* TiY2Cs3Se6 [C2/m, #12]: ML-r2SCAN+rVV10 shifted to the HSE06 gap onset of direct absorption at 1 per μm 2.4 eV
* AlGaH4S2BrCl5 [P1, #1]: ML-r2SCAN+rVV10 shifted to the HSE06 gap onset of direct absorption at 1 per μm 5.5 eV
* Rb2PuI2Br2Cl2 [P63mc]: ML-r2SCAN+rVV10 shifted to the HSE06 gap onset of direct absorption at 1 per μm 1.7 eV
* Tl2S3 [Pbam, #55]: ML-r2SCAN+rVV10 shifted to the HSE06 gap onset of direct absorption at 1 per μm 1.4 eV
* SnH3Cl [Cmc21]: ML-r2SCAN+rVV10 shifted to the HSE06 gap onset of direct absorption at 1 per μm 4.7 eV
* Ba2MgSi2O7 [P-421m]: ML-r2SCAN shifted to the HSE06 gap onset of direct absorption at 1 per μm 6.7 eV
* Be2HgCs2F8 [R-3m, #166]: ML-r2SCAN+rVV10 shifted to the HSE06 gap onset of direct absorption at 1 per μm 5.8 eV
* BaCa2SbN [P4/mmm]: ML-r2SCAN shifted to the HSE06 gap onset of direct absorption at 1 per μm 0.8 eV
* InPt2Hf2Sb [I-42d, #122]: ML-r2SCAN shifted to the HSE06 gap onset of direct absorption at 1 per μm 1.7 eV
* CrYPoO6 [P-31c, #163]: ML-r2SCAN shifted to the HSE06 gap onset of direct absorption at 1 per μm 2.3 eV
* YNbO4 [Cmc21]: ML-r2SCAN shifted to the HSE06 gap onset of direct absorption at 1 per μm 4.9 eV
* CaB3O6H [Pna21, #33]: ML-r2SCAN shifted to the HSE06 gap onset of direct absorption at 1 per μm 7.9 eV